PdF2-type ZnF2, (100) face, from the bulk band edges; ML-r²SCAN; IP 8.80 eV
Ca2NH (R-3m), (0001) face, from the bulk band edges; ML-r²SCAN; IP 4.03 eV